We used a machine-learned model to estimate what the named method would give for every value below; these are not calculations or measurements. Some random noise has been added.

For a system consisting of tin on the Si sublattice at the buried interface of Ga2O3-covered Si3Ge (001) (remark: an idealized interface; a learned potential made the glass), the estimated r²SCAN segregation energy (minimum dopant energy over interface sites minus its energy within the semiconductor) is about 0.0 eV.
Entry for a single gallium atom replacing Si at the interface of Si (001) with an overlayer of Sc0.9Hf0.1O1.55 (remark: an idealized interface; a learned potential made the glass): estimated r²SCAN interface segregation energy (referenced to the dopant inside the semiconductor, negative if the best interface site attracts it) = 0.07 eV.
What does estimated r²SCAN give for the dopant segregation energy (positive if the dopant prefers the semiconductor interior to every interface site) of tin on a host lattice site located at the Si (110)/ZrSi boundary (remark: an idealized interface)? 0.36 eV.
The estimated HSE functional places the association energy (energy released on pairing) for neutral pair from neutral constituents for the (F(C) + H(C)) complex in cubic diamond (C) at about 7.0 eV.
Our estimated HSE estimate of the pairing energy for neutral defects (energy released on pairing) for Sr on Si's site next to interstitial Ti in diamond cubic Si (Fd-3m) is 2.46 eV.
Method: estimated HSE; property: binding energy (neutral defects, positive means attraction); structure: Mn on Ti's site next to interstitial Mn in rutile TiO2 (P42/mnm); value: 3.39 eV.
Going by estimated r2SCAN+rVV10, the work of separation (relaxed, with the impurity staying on whichever surface gives the lower energy) for a film of Pt (001) on KCl (110) with oxygen at 1/2 monolayer coverage at the interface (remark: this method failed a lab check: a work of adhesion's change between two substrates) should be 0.7 J m-2.
If you need the binding energy (positive if they attract) (between neutral defects) for the Zn_Si–V_Ge pair in zinc blende Si₀.₅Ge₀.₅ (an ordered alloy), estimated HSE gives 1.1 eV.
According to estimated HSE, the complex binding energy (positive means attraction) for neutral pair from neutral constituents for the strontium-fluorine pair (Sr_{Ge}–Fᵢ) in Ge equals 1.53 eV.
We consider a vacancy whose nearest neighbours include one Zn and one C in germanium, for which the estimated HSE total binding energy (neutral cluster relative to all its separate neutral parts, positive if bound) is 1.2 eV.
Note that the estimated HSE binding energy E_b (neutral pair from neutral constituents, positive means attraction) for the C-F pair (C_Ge–Fᵢ) in rutile germanium(IV) oxide (P4₂/mnm) is 2.8 eV.
